Learned estimates of DFT results for known or invented materials (not simulated directly)

Pt₅Mg [Cmmm], (151) surface; ML-DFT (r2SCAN); surface energy: 1.81 J/m2
Sr₄GeP₄ [P4̄3n]; ML-r2SCAN+rVV10; shear modulus G: 32.5 GPa
Pmmn RuB2(110) on Fd-3m Si(100); ML-r2SCAN+rVV10 with HSE06 band edges (remark: this method failed a lab check); Schottky barrier to the conduction band: 0.58 eV
HgPbCl₂ [R3̄m]; ML-hybrid DFT (HSE06); estimated bandgap: 2.56 eV
non-crystalline 91Al₂O₃·9La₂O₃; ML-DFT (r2SCAN) (remark: a learned potential made the glass); low-frequency dielectric constant: 10.1
monolayer MoS2 on Ru(10-10); ML-r2SCAN+rVV10 with HSE06 band edges (remark: this method failed a lab check); Schottky barrier to the conduction band: 0.83 eV
LaPd3 on InGaP2(001); ML-DFT (r2SCAN); specific interface energy γi: -0.17 J/m2
single-layer ZrNCl in contact with Pb(100); ML-r2SCAN+rVV10; ideal work of separation (unrelaxed): 0.28 J/m2
C₁₈H₁₆O₅ [P1̄]; ML-hybrid DFT (HSE06); estimated bandgap: 3.45 eV
ZnSi3As2O7 [Pmmm], Cr on Zn's site; ML-hybrid DFT (HSE06) (remark: further charges may be stable); (+/0) level relative to the valence band maximum: 0.68 eV
B in Ni at 450 K; ML-DFT (r2SCAN); Gibbs free energy of grain boundary segregation: -1.63 eV
InMn₂Ho [Fm3̄m]; ML-DFT (r2SCAN); ρ(300 K): 52 uOhm cm